Learned estimates of DFT results for materials that may not exist (not simulated directly).

Formula & Symmetry & Case & Method & Remark & Result \\
\hline
amorphous Sb20Te55S22Se3 & - & - & ML-r2SCAN with HSE06's shift & a learned potential made the glass; this method failed a lab check & predicted Tauc bandgap Eg 0.67 eV \\
GaSb & P63mc, no. 186 & Sb-on-Ga antisite defect (SbGa) & ML-r2SCAN+rVV10 with HSE06 band edges & further charges may be stable & (+1/0) donor level above the valence band 0.46 eV \\
Sn & I4/mmm, no. 139 & isolated S solute atom & ML-r²SCAN & - & solution energy E_sol (elemental solute reference) 0.06 eV \\
a-BaTiLaOx (Ba:Ti:La = 44:34:22) & - & - & ML-r²SCAN & a learned potential made the glass & static dielectric constant 17.1 \\
Ca2TiVO6 & P21/c, no. 14 & - & ML-r2SCAN+rVV10 & - & heat of formation -3.28 eV atom⁻¹ \\
rhombohedral barium hexafluorosilicate (11-20) on rhombohedral bismuth telluride (0001) & - & - & ML-r2SCAN+rVV10 with HSE06 band edges & - & barrier height for holes going from BaSiF6 to Bi2Te3 -5.05 eV \\
Co3Pt4Cu & P4/mmm, no. 123 & - & ML-r²SCAN & - & modulus of rigidity 94 GPa \\
La2Ag3Rh2 & C2/m, no. 12 & - & ML-r²SCAN & - & intraband plasma frequency 3.25 eV \\
P63/mcm Ti5Si3(10-10) on Fm-3m LiI(110) & - & - & ML-r2SCAN+rVV10 with HSE06 band edges & this method failed a lab check & electron injection barrier 1.36 eV \\
ZnCaPdF6 & P42nm, no. 102 & - & ML-r²SCAN & - & conduction-band effective mass 26.8 mₑ \\
InAs0.625P0.375/AlAs0.8125Sb0.1875 on GaAs(001) & - & - & ML-HSE06+SOC & this method failed a lab check & barrier height for holes going from InAs0.625P0.375 to AlAs0.8125Sb0.1875 0.29 eV \\
Ca2Ag2Au3 & C2/m & - & ML-r²SCAN & - & heat of formation -0.51 eV atom⁻¹ \\
Lu2Ti4O11 & C2/c, no. 15 & substitutional Pt impurity at the O site (PtO), in the growth that favours it most & ML-r2SCAN with HSE06 band edges & further charges may be stable & formation energy ΔEf with the Fermi level at the center of the bandgap 2.38 eV \\
a-Sc-Si-Ta-O-N (cation ratio Sc:Si:Ta = 44:37:19, N/(N+O) = 0.28) & - & - & an ML model of a learned potential & - & mass per unit volume 4.44 g/cc \\
C5H11CoNO7S & P21 & - & ML-r2SCAN+rVV10 & - & K0 26.7 GPa \\
a-YTiAlOx (Y:Ti:Al = 62:29:9) & - & - & ML-r2SCAN with HSE06's shift & a learned potential made the glass; this method failed a lab check & predicted Tauc bandgap Eg 4.56 eV \\
K3BiS3 & C2/m, no. 12 & - & ML-r2SCAN+rVV10 & - & K0 18.4 GPa \\
Rb2Nb5O9 & P4/mmm & (100) surface & ML-PBEsol & - & specific surface energy 1.08 J m⁻² \\
UN & R-3m, no. 166 & - & ML-HSE06 & - & predicted E_gap 0.00 eV \\
MgGa2O4 & Fd-3m, no. 227 & (331) slab & ML-r2SCAN+U & - & specific surface energy 1.73 J m⁻² \\
tetragonal Ti5Si4(001)/rhombohedral barium titanate (11-20) interface & - & - & ML-r2SCAN+rVV10 with HSE06 band edges & this method failed a lab check & electron injection barrier 0.25 eV \\
CoNiSe2 & P-1, no. 2 & (010) slab & ML-r²SCAN & - & specific surface energy 0.34 J m⁻² \\
Er3CuAl3Ge2 & P-62m, no. 189 & - & ML-r²SCAN & - & heat of formation -0.72 eV atom⁻¹ \\
LaIr5/gallium arsenide (110) stack & - & - & ML-r2SCAN with HSE06 band edges & this method failed a lab check & electron injection barrier 0.59 eV \\
Ca3La3Mg2Al9Sn3O29 & P1, no. 1 & - & ML-r²SCAN & - & r2SCAN-calculated ε_inf 3.63 \\
CsAgAl2Te4 & C2/c, no. 15 & temperature: 300 & ML-r2SCAN+rVV10 & - & isotropic average of the lattice thermal conductivity tensor at 300 K without isotopic disorder (phonon Boltzmann equation, r2SCAN meta-GGA) 0.38 W/(m K) \\
a-TiAlNbOx (Ti:Al:Nb = 73:20:7) & - & - & ML-r2SCAN+rVV10 & a learned potential made the glass & modulus of elasticity in tension 128 GPa \\
ZrTaS4 & P-3m1, no. 164 & - & ML-r2SCAN+rVV10 & - & intraband plasma frequency 3.34 eV \\
AgGaAt4 & I-4, no. 82 & - & ML-DD-r2SCANH with spin-orbit coupling & - & predicted E_gap 2.33 eV \\
Si0.03125Ge0.96875/GaAs0.3125P0.6875 on Si(001) & - & - & ML-HSE06+SOC & this method failed a lab check & barrier height for holes going from Si0.03125Ge0.96875 to GaAs0.3125P0.6875 0.96 eV \\
P63/mmc Mg(10-10) on P21/c TaON(100) & - & - & ML-r2SCAN+rVV10 with HSE06 band edges & this method failed a lab check & electron injection barrier 0.34 eV \\